Rough figures, taken from calculations and perturbed at random

crystal; symmetry; case; theory; remark; result
baddeleyite-type HfO2; -; Lu-for-Hf substitution complexed with a S-for-O substitution (Lu(Hf)–S(O)); approximate HSE06; a level of Lu_Hf–S_O may be missing; Eb (positive means attraction) for (Lu(Hf)-S(O)) (q = -1) formed from Lu(Hf) (q = -1) + S(O) (q = 0) -0.09 eV
zinc-blende CdTe; F-43m, No. 216; Cl-for-Te substitution complexed with a Te monovacancy (Cl(Te)–V(Te)); approximate HSE06; the host may rearrange around Cl_Te–v_Te(-1); Eb (positive means attraction) for (Cl(Te)-V(Te)) (q = -1) formed from Cl(Te) (q = +1) + V(Te) (q = 0) + 2 e⁻ 0.39 eV